Surrogate-model predictions

At the ML-estimated HSE06 level, the Nb_C-V_C pair carrying total charge +2 in SiC (F-43m) (3C) shows a migration energy of 5.98 eV.

According to surrogate HSE06, the Al_Hf-As_Hf pair in monoclinic HfO2 (P21/c) has a binding energy (Fermi level at the host's own trapped hole's level) of 0.39 eV.